Surrogate-model predictions

compound & theory & work of separation W_sep [J m⁻²] \\
\hline
cubic LaSn3(111)/orthorhombic HfSi(001) & ML-estimated r2SCAN+rVV10 & 1.82 \\
P63/mmc Co(0001) on P6/mmm LaZn5(10-10) & ML-estimated r2SCAN+rVV10 & 3.06 \\